Machine-learned estimates follow: all values approximate what the named method would give, and none is a calculation or measurement. Some random noise has been added.

In the estimated r2SCAN description of Al on a host lattice site at the interface between amorphous Ta0.8Zr0.2O2.4 and SiGe3(001) (remark: an idealized interface; a learned potential made the glass), the bulk-to-interface transfer energy (dopant energy at the best interface site minus that in the semiconductor) is about -0.82 eV.
Property: relaxed separation work (lower of the values for leaving the impurity on the film or on the substrate); system: Cr(110) on antifluorite-type Na2O(111) with Si at 0.62 monolayer coverage where the two meet (remark: this method failed a lab check: a work of adhesion's change between two substrates); estimated r2SCAN+rVV10 value: 0.7 J/m2.
In the estimated r2SCAN description of an interstitial O atom at the TaRu (relaxed from COD 1523017)/SiGe(001) interface (remark: an idealized interface), the segregation energy per dopant atom is -1.7 eV.
The estimated r2SCAN+rVV10 functional places the interfacial work of separation for a layer of Nb(110) on a substrate of scheelite-type LiYF4(101) with Mg at an areal density of 13.1 nm^-2 sandwiched between them (remark: this method failed a lab check: a work of adhesion's change between two substrates) at 0.8 J/m2.
The estimated HSE06 result for the complex binding energy (sum of the two neutral formation energies minus that of the neutral pair) of the Li_Ge substitutional defect as a nearest neighbour of one Ru atom in place of a host Ge atom in Ge (Fd-3m) is 1.6 eV.
As for the nearest-neighbour configuration of Si on the Cd sublattice and the As-on-Cd substitution in CdTe, the pair binding energy (energy of the isolated neutral defects minus that of the neutral pair) with estimated HSE06 comes out at 0.9 eV.
For one N atom in place of a host Te atom as a nearest neighbour of the Sc interstitial in CdTe, the complex binding energy (sum of the two neutral formation energies minus that of the neutral pair) expected from estimated HSE06 is 2.7 eV.
The estimated HSE06 result for the neutral complex binding energy of the F-on-Mo substitution as a nearest neighbour of the Cu adatom in monolayer MoTe2 is about 2.66 eV.
With the estimated HSE06 functional, the defect-pair binding energy (all species neutral, positive for attraction) for a single B atom replacing Ge immediately neighbouring a single Zr atom replacing Ge in germanium works out to about 0.7 eV.
For a single Te atom replacing O next to an extra vanadium atom between lattice sites in ZrSiO4, estimated HSE06 gives the pair binding energy (energy of the isolated neutral defects minus that of the neutral pair) as 0.3 eV.
The total neutral-cluster binding energy obtained with estimated HSE06 for a single Mg2In2V defect in Ge (Fd-3m) is 4.08 eV.
Within the estimated r2SCAN approximation, the relaxed separation energy per unit area for an interface holding B at a dose of 5.7e14 cm^-2 between In(101) and TiSi-ended Mn5Si3-type Ti5Si3(10-11) (remark: not checked against measurements) takes the value 1.7 J/m².
The short answer is that the estimated HSE06 neutral-pair binding energy for SrTiO3 (I4/mcm) with an interstitial Co atom sitting right next to one Na atom in an interstitial position is 1.12 eV.
Estimated r2SCAN puts the dopant segregation energy for one Zr atom in an interstitial position located at the SiGe(001)/Ta2Si (CuAl2 type) boundary (remark: an idealized interface) at -3.0 eV.
As for one B atom in place of a host Si atom and Co substituting for Si side by side in SiGe (remark: all defects neutral), the binding energy with estimated HSE06 comes out at 0.36 eV.
In estimated HSE06, the defect-pair binding energy associated with an interstitial Li atom in the first coordination shell of Cl occupying one O site in β-Ga2O3 (remark: all defects neutral) is -0.5 eV.
[estimated HSE06] The overall cluster binding energy (all species neutral, positive when more stable than the fully separated parts) for a monovacancy with one Bi and two Si substituted in its first shell in germanium is about 2.4 eV.
The short answer is that the estimated HSE06 binding energy (neutral pair relative to its separate neutral parts, positive if bound) for the nearest-neighbour pair of one Nb atom in an interstitial position and Sc occupying one Ge site in quartz-type GeO2 is 4.9 eV.
